Q: What does ML-r2SCANh give for Li2Lu4BiSbO12 (Pmn21)?
A: The heat of formation is -2.71 eV/atom.

Q: What does ML-r2SCANh give for monoclinic PdAg<sub>2</sub>O<sub>3</sub> (C2/m, no. 12)?
A: The heat of formation is -0.30 eV/atom.

Q: What does ML-r2SCANh give for tetragonal Ta<sub>4</sub>SrO<sub>6</sub> (P4/mmm, no. 123)?
A: The heat of formation is -2.69 eV/atom.

Q: What does ML-DFT-r2SCAN give for orthorhombic Ga<sub>3</sub>V<sub>3</sub>Ti<sub>2</sub>ScC<sub>3</sub> (Cmc2<sub>1</sub>, no. 36)?
A: The heat of formation is -0.70 eV/atom.